crystal & space group & case & method & valence band maximum below the vacuum level [eV] \\
\hline
BNbO4 & P-1 & (010) surface, from the bulk band edges & ML-HSE06 & 8.94 \\
SrRh2O4 & Pnma, No. 62 & (0 0 1) surface plane, from the bulk band edges & ML-r2SCAN & 4.60 \\
Mg2SeS & Cmmm, No. 65 & (1 0 0) surface plane, from the bulk band edges & ML-HSE06 & 5.88 \\
BaAgSb & P-6m2, No. 187 & (10-11) surface plane, from the bulk band edges & ML-r2SCAN & 2.76 \\
Cs4OBr2 & I4/mmm, No. 139 & (1 1 4) surface plane, from the bulk band edges & ML-r2SCAN+rVV10 & 2.08 \\
Ni5Al2Si3O14 & C2/c, No. 15 & (1 1 -2) surface plane, from the bulk band edges & ML-HSE06 & 7.69 \\
CaAlB3O7 & Cmme & (110) surface, from the bulk band edges & ML-HSE06 & 8.90 \\
Ba2SrSb2 & P21/c & (001) surface, from the bulk band edges & ML-HSE06 & 3.19 \\
CaPtO2 & P4/mbm, No. 127 & (2 0 1) surface plane, from the bulk band edges & ML-HSE06 & 4.89 \\
Cu3VTeS3 & R3m, No. 160 & (11-20) surface plane, from the bulk band edges & ML-HSE06 & 4.85 \\
La2Mg2GeO7 & P-421m, No. 113 & (2 0 1) surface plane, from the bulk band edges & ML-r2SCAN & 6.09 \\
BeSiN2 & I-42d, No. 122 & (1 1 0) surface plane, from the bulk band edges & ML-HSE06 & 7.70 \\
IrV3O9 & C2/c, No. 15 & (0 0 1) surface plane, from the bulk band edges & ML-HSE06 & 6.76 \\
YAlGaN3 & P42/mmc & (112) surface, from the bulk band edges & ML-r2SCAN & 4.51 \\
MgVP2O6N & C2 & (001) surface, from the bulk band edges & ML-r2SCAN+U & 6.00 \\
Hg3BeS4 & P21/m, No. 11 & (1 0 1) surface plane, from the bulk band edges & ML-r2SCAN+rVV10 & 6.01 \\
CaTeO3 & P21/c, No. 14 & (0 0 1) surface plane, from the bulk band edges & ML-r2SCAN & 5.66 \\
AlSb & P63mc, No. 186 & (11-20) surface plane, from the bulk band edges & ML-HSE06 & 5.08 \\
C4H8AsOPS2 & P-1, No. 2 & (0 1 -1) surface plane, from the bulk band edges & ML-r2SCAN+rVV10 & 5.49 \\
NaP4N7 & C2/c, No. 15 & (0 0 1) surface plane, from the bulk band edges & ML-HSE06 & 7.02 \\
CdGeAs2 & I-42d, No. 122 & (1 1 0) surface plane, from the bulk band edges & ML-r2SCAN & 4.96 \\
Li3In3Sb2O11 & I-42m & (110) surface, from the bulk band edges & ML-r2SCAN & 7.04 \\
Ag15Bi3Se4S8 & P3, No. 143 & (10-10) surface plane, from the bulk band edges & ML-HSE06 & 5.79 \\
Ca4Mg2Tl2In4Se15 & C2/c, No. 15 & (0 1 1) surface plane, from the bulk band edges & ML-r2SCAN+rVV10 & 5.80 \\
Tl6VI10 & R32, No. 155 & (01-12) surface plane, from the bulk band edges & ML-r2SCAN+rVV10 & 5.71 \\
MnNb(PO4)2 & P21/m, No. 11 & (0 0 1) surface plane, from the bulk band edges & ML-r2SCAN+U & 6.13 \\
C11H10Cl2CuIF2S2 & P-1, No. 2 & (0 1 0) surface plane, from the bulk band edges & ML-HSE06 & 5.40 \\
Mg14CdMnO16 & P4/mmm & (112) surface, from the bulk band edges & ML-r2SCAN+U & 3.69 \\
CaAg2ZrF8 & I-4, No. 82 & (1 2 1) surface plane, from the bulk band edges & ML-r2SCAN & 6.66 \\
La2SnS5 & Pbam, No. 55 & (1 0 0) surface plane, from the bulk band edges & ML-r2SCAN & 5.70 \\
Sr5Nb4O15 & P-3c1, No. 165 & (10-10) surface plane, from the bulk band edges & ML-HSE06 & 6.85 \\
Ca2ZnMoO6 & C2/m, No. 12 & (2 0 1) surface plane, from the bulk band edges & ML-HSE06 & 6.80 \\